Estimated by a model fitted to DFT

According to estimated HSE06, a C_i interstitial beside Zr at a Zn site in wurtzite ZnO has a stabilization energy of the pair in Zr_Zn(+2) + C_i(+1) → Zr_Zn–C_i(+3) of -0.94 eV.
According to ML-predicted HSE06, the As_O-Be_i complex in alpha-Al2O3 has a charge-conserving binding energy for As_O(-1) + Be_i(0) → As_O–Be_i(-1) of 0.58 eV.